# Estimates from a network trained on simulations for materials that may not exist (not simulated directly)

1. amorphous Sb91Y9 oxynitride with 22% N: ML-r2SCAN with HSE06's shift (remark: a learned potential made the glass; this method failed a lab check) estimated Tauc gap 3.01 eV
2. amorphous Zr43Hf32Y13Al12 oxide: ML-r2SCAN with HSE06's shift (remark: a learned potential made the glass; this method failed a lab check) estimated Tauc gap 5.28 eV
3. amorphous P64Mg36 oxide: ML-r2SCAN with HSE06's shift (remark: a learned potential made the glass; this method failed a lab check) estimated Tauc gap 7.21 eV
4. amorphous Sb5Se69S26: ML-r2SCAN with HSE06's shift (remark: a learned potential made the glass; this method failed a lab check) estimated Tauc gap 1.54 eV
5. a-(HfO2)0.455(SiO2)0.347(La2O3)0.12(Ta2O5)0.078: ML-r2SCAN with HSE06's shift (remark: a learned potential made the glass; this method failed a lab check) estimated Tauc gap 5.41 eV
6. a-(TiO2)0.857(Ta2O5)0.057(Al2O3)0.051(Nb2O5)0.034: ML-r2SCAN with HSE06's shift (remark: a learned potential made the glass; this method failed a lab check) estimated Tauc gap 4.08 eV
7. amorphous Si71B12Ba12Mg5 oxide: ML-r2SCAN with HSE06's shift (remark: a learned potential made the glass; this method failed a lab check) estimated Tauc gap 6.72 eV
8. a-(MgO)0.83(WO3)0.17: ML-r2SCAN with HSE06's shift (remark: a learned potential made the glass; this method failed a lab check) estimated Tauc gap 4.37 eV
9. a-(MgO)0.72(HfO2)0.28: ML-r2SCAN with HSE06's shift (remark: a learned potential made the glass; this method failed a lab check) estimated Tauc gap 5.21 eV
10. a-K0.71Si0.21Zr0.08O0.68N0.17: ML-r2SCAN with HSE06's shift (remark: a learned potential made the glass; this method failed a lab check) estimated Tauc gap 3.36 eV
11. a-Zr0.93Ti0.07O1.217N0.522: ML-r2SCAN with HSE06's shift (remark: a learned potential made the glass; this method failed a lab check) estimated Tauc gap 3.29 eV
12. a-Bi0.85Zr0.15O0.771N0.536: ML-r2SCAN with HSE06's shift (remark: a learned potential made the glass; this method failed a lab check) estimated Tauc gap 2.24 eV
13. amorphous Ti65Nb33Ta2 oxide: ML-r2SCAN with HSE06's shift (remark: a learned potential made the glass; this method failed a lab check) estimated Tauc gap 4.05 eV
14. amorphous Ge31As24Ba25S20: ML-r2SCAN with HSE06's shift (remark: a learned potential made the glass; this method failed a lab check) estimated Tauc gap 1.42 eV
15. amorphous As51Ti41Ga8: ML-r2SCAN with HSE06's shift (remark: a learned potential made the glass; this method failed a lab check) estimated Tauc gap 2.23 eV
16. a-(TiO2)0.447(SrO)0.447(B2O3)0.064(SiO2)0.043: ML-r2SCAN with HSE06's shift (remark: a learned potential made the glass; this method failed a lab check) estimated Tauc gap 4.60 eV
17. amorphous Si63Ge19Te18: ML-r2SCAN with HSE06's shift (remark: a learned potential made the glass; this method failed a lab check) estimated Tauc gap 0.88 eV
18. a-Bi64Ag16S20: ML-r2SCAN with HSE06's shift (remark: a learned potential made the glass; this method failed a lab check) estimated Tauc gap 0.68 eV
19. a-Si0.94B0.06O1.689N0.188: ML-r2SCAN with HSE06's shift (remark: a learned potential made the glass; this method failed a lab check) estimated Tauc gap 6.56 eV
20. amorphous Te81Al12Si7 oxide: ML-r2SCAN with HSE06's shift (remark: a learned potential made the glass; this method failed a lab check) estimated Tauc gap 3.66 eV
21. a-Ge4Si26Se70: ML-r2SCAN with HSE06's shift (remark: a learned potential made the glass; this method failed a lab check) estimated Tauc gap 2.15 eV
22. a-Ge22Se58S20: ML-r2SCAN with HSE06's shift (remark: a learned potential made the glass; this method failed a lab check) estimated Tauc gap 1.89 eV
23. amorphous Si8S25Te67: ML-r2SCAN with HSE06's shift (remark: a learned potential made the glass; this method failed a lab check) estimated Tauc gap 0.63 eV
24. a-(TiO2)0.773(Ta2O5)0.141(Bi2O3)0.086: ML-r2SCAN with HSE06's shift (remark: a learned potential made the glass; this method failed a lab check) estimated Tauc gap 3.95 eV
25. amorphous Si55Hf45 oxynitride with 67% N: ML-r2SCAN with HSE06's shift (remark: a learned potential made the glass; this method failed a lab check) estimated Tauc gap 3.68 eV
26. a-Ge19Sb27Te21Se33: ML-r2SCAN with HSE06's shift (remark: a learned potential made the glass; this method failed a lab check) estimated Tauc gap 0.79 eV
27. amorphous Hf34Zr30Y21Si15 oxide: ML-r2SCAN with HSE06's shift (remark: a learned potential made the glass; this method failed a lab check) estimated Tauc gap 5.42 eV
28. amorphous As4Si82Se14: ML-r2SCAN with HSE06's shift (remark: a learned potential made the glass; this method failed a lab check) estimated Tauc gap 1.37 eV
29. amorphous In48Sn36W16 oxide: ML-r2SCAN with HSE06's shift (remark: a learned potential made the glass; this method failed a lab check) estimated Tauc gap 3.10 eV
30. amorphous Zr89Bi11 oxide: ML-r2SCAN with HSE06's shift (remark: a learned potential made the glass; this method failed a lab check) estimated Tauc gap 4.51 eV
31. amorphous Te44Fe31Al25 oxide: ML-r2SCAN with HSE06's shift (remark: a learned potential made the glass; this method failed a lab check) estimated Tauc gap 3.72 eV
32. amorphous Ta82S18 oxide: ML-r2SCAN with HSE06's shift (remark: a learned potential made the glass; this method failed a lab check) estimated Tauc gap 4.62 eV